ML-DFT-HSE06 predicts that Cr2WSe6 (No. 156) has an electronic permittivity of 12.8. ML-r2SCAN+rVV10 gives the TiN(001)–K-terminated cubic perovskite-structured KMgF3(001) interface (remark: this method failed a lab check) a work of separation of 0.31 J/m². ML-r2SCAN+rVV10 with HSE06 band edges predicts that a tetragonal Y2BiO2(001)/orthorhombic ScAlN2(100) [wurtzite (11-20)] Schottky contact, fit 4 (remark: this method failed a lab check) has an electron barrier of 1.60 eV. ML-DFT-r2SCAN gives Ga7Pd12Au2 (No. 174) a plasma frequency of 3.94 eV. ML-DFT-HSE06 predicts that YGdP10O28 (No. 15) has a predicted band gap of 7.28 eV. ML-DFT-r2SCAN gives Ga5CuS8 (No. 67) a hole mass of 1.71 m_e. ML-DFT-HSE06 gives BeRb3CsI6 (No. 167) a predicted band gap of 4.56 eV. an ML model of a dielectric-dependent hybrid + SOC gives the La0.5Y0.5Al0.5In0.5O3/BiAlxY1−xO3 (x = 0.25) interface, strained to KTaO3 (001) (remark: this method failed a lab check) a hole barrier from the first layer into the second of -1.22 eV.